the GaP/In0.1875Ga0.8125As0.75P0.25 heterojunction on InAs(001) was studied in ML-HSE06 + spin-orbit coupling (remark: this method failed a lab check), where its hole barrier from GaP into In0.1875Ga0.8125As0.75P0.25 equals -0.08 eV.
In0.8125Al0.1875P/GaAs on GaP(110) was studied in ML-HSE06 + spin-orbit coupling (remark: this method failed a lab check), where its hole barrier from In0.8125Al0.1875P into GaAs equals -0.42 eV.
Within ML-HSE06 + spin-orbit coupling, the Ge/Si1−xGex (x = 0.28125) heterojunction on GaAs(001) (remark: this method failed a lab check) is found to have a hole barrier from Ge into Si0.71875Ge0.28125 of 0.46 eV.
Within ML-HSE06 + spin-orbit coupling, GaAs0.6875P0.3125/In0.9375Ga0.0625P on GaAs(110) (remark: this method failed a lab check) is found to have a hole barrier from GaAs0.6875P0.3125 into In0.9375Ga0.0625P of 0.14 eV.